Rough figures, taken from calculations and perturbed at random

GaP [F-43m], interstitial bromine diffusion, zinc-blende, charge +1
functional: approximate r2SCAN
migration enthalpy (in all three dimensions): 0.9 eV

HfSiO4 [I41/amd], O-site Cl with an adjacent O vacancy, q = +3, zircon-type
functional: approximate HSE06
kinetic barrier to long-range diffusion (in all three dimensions): 3.07 eV

Ni [Fm-3m], vacancy-mediated Au diffusion, fcc, on Ni's site, paired with a vacancy of Ni
functional: approximate r2SCAN
migration energy (in all three dimensions): 0.99 eV

Al2O3 [C2/m], migration of interstitial Cl, θ-phase, charge -1
functional: approximate r2SCAN
migration barrier (along [0 1 0]): 0.62 eV